Estimates, from a fitted model

Columns: ML-estimated compression modulus [GPa]; ML-estimated Debye θ [K]
Ga2 S1, 48.6 303
Co11 Fe1, 179 437
Ni₀.₂Mg₀.₈H (Fm-3m), 58 561
F (Cmce), 3.89 153
Eu1 O4 Te1, 107 349
Au3 Si1, 135 160
Na₀.₅₄Ca₀.₄₆Ba₀.₆₆Ti₀.₃₄Si₂O₆, 90 509
La9MnSb3NiO11, 93 292